Estimated by a model fitted to DFT

ML-predicted r2SCAN+rVV10 run on BaCO3 (001) (Pnma) on GaP (110) (F-43m) finished: work of separation = 0.37 J/m²
ML-predicted r2SCAN+rVV10 run on SiC2N4 (110) (Pn-3m) on OsSi (110) (P2_13) finished: work of separation = 1.12 J/m²
ML-predicted r2SCAN+rVV10 run on P4/mbm Nb3B2(100) on I41md TaP(101) finished: work of separation = 4.78 J/m²
ML-predicted r2SCAN+rVV10 run on CoSi2 (111) (Fm-3m) on GaN (0001)A (P6_3mc) (remark: this method failed a lab check: work of separation) finished: work of separation = 3.57 J/m²
ML-predicted r2SCAN+rVV10 run on P-62m Pd2Ge(11-21) on Pm-3m SrTl(111) finished: work of separation = 1.9 J/m²
ML-predicted r2SCAN+rVV10 run on Y3Ge5 (011) (Fdd2) on LaPt2 (100) (Fd-3m) finished: work of separation = 2.72 J/m²
ML-predicted r2SCAN+rVV10 run on Pb (001) deposited on AlPO4 (10−12) (berlinite structure) (remark: this method failed a lab check: a work of adhesion's change between two substrates) finished: work of separation = 0.25 J/m²
ML-predicted r2SCAN+rVV10 run on MnPt (101) (P4/mmm) on InSbS3 (001) (Pnma) (remark: this method failed a lab check: work of separation) finished: work of separation = 1.37 J/m²
ML-predicted r2SCAN+rVV10 run on TiIr3 (110) (Pm-3m) on NaErS2 (10-14) (R-3m) (remark: this method failed a lab check: work of separation) finished: work of separation = 1.82 J/m²
ML-predicted r2SCAN+rVV10 run on PtGe (011) (Pnma) on ZrH2 (101) (I4/mmm) finished: work of separation = 2.2 J/m²
ML-predicted r2SCAN+rVV10 run on NiSi2 (111) (Fm-3m) on Cr3Si (111) (Pm-3n) finished: work of separation = 4.82 J/m²
ML-predicted r2SCAN+rVV10 run on SrBi2O4 (100) (C2/m) on Cu2CdGeTe4 (110) (I-42m) finished: work of separation = 0.43 J/m²
ML-predicted r2SCAN+rVV10 run on Ca (111) deposited on SiO2 (100) (rutile structure) (remark: this method failed a lab check: a work of adhesion's change between two substrates) finished: work of separation = 1.02 J/m²
ML-predicted r2SCAN+rVV10 run on In (101) (I4/mmm) on AlF3 (10-11) (R-3c) (remark: this method failed a lab check: work of separation) finished: work of separation = 0.24 J/m²
ML-predicted r2SCAN+rVV10 run on P6422 TaSi2(0001) on R-3 ZnPdF6(0001) (remark: this method failed a lab check: work of separation) finished: work of separation = 5.01 J/m²
ML-predicted r2SCAN+rVV10 run on Pm-3m VIr3(111) on Ibam SiS2(100) (remark: this method failed a lab check: work of separation) finished: work of separation = 1.84 J/m²